Crystal, Symmetry, System, Functional, Remark, Result
MoNi3 on GaN(0001), -, -, ML-r2SCAN, -, interface energy 2.07 J/m²
amorphous Si0.52Hf0.48O2, -, -, ML-r2SCAN+rVV10, a learned potential made the glass, formation energy -3.28 eV/atom
Ce2Co2B2IrRu, P-4m2, -, ML-r2SCAN, -, energy of formation -0.47 eV per atom
V6CrGe, Pm-3, -, ML-PBEsol, -, resistivity at 300 K 71 μΩ cm
ScIn2Au, R-3m, -, ML-r2SCAN, -, bulk modulus 80 GPa
MgTiN2, Pna21, "Ti on Mg's site, in the growth that favours it most", ML-r2SCAN with HSE06 band edges, further charges may be stable, formation energy with Fermi level in mid gap -0.34 eV
BeAlSi2, P-42m, -, ML-r2SCAN, -, estimated band gap 0.00 eV
"KF(100) [Fm-3m] on YScO3(001) [Pnma], fit 4", -, -, ML-r2SCAN+rVV10 with HSE06 band edges, -, valence offset (film less substrate) -3.75 eV
"amorphous aluminum silicon yttrium oxynitride (Si/(Al+Si+Y) = 0.44, Y/(Al+Si+Y) = 0.1, N/(N+O) = 0.11)", -, -, ML-r2SCAN, a learned potential made the glass, estimated gap with tail states 3.82 eV
BaSrFeTaO6, F-43m, "(110) surface, from the bulk band edges", ML-HSE06, -, ionization potential 7.22 eV
Tl4Ru2OCl10, I-4, at T = 300 K, ML-r2SCAN, -, isotopically pure lattice thermal conductivity 0.312 W/(m K)
Fm-3m TiN(100) on Fd-3m Bi2Sn2O7(110), -, -, ML-r2SCAN+rVV10 with HSE06 band edges, this method failed a lab check, electron barrier 0.52 eV
MoO3, P21/m, Re on Mo's site, ML-HSE06, further charges may be stable, transition level above valence band (0/-1) 3.03 eV
La2Nd4Al3Ni8B, Fmm2, (100) surface, ML-r2SCAN, -, work function 3.13 eV
YSbO4, C2/c, Sb on the Y site (Sb_Y), ML-r2SCAN with HSE06 band edges, further charges may be stable, transition level above valence band (0/-1) 4.28 eV
NaAsP2O8, C2/m, -, ML-HSE06, -, estimated band gap 4.70 eV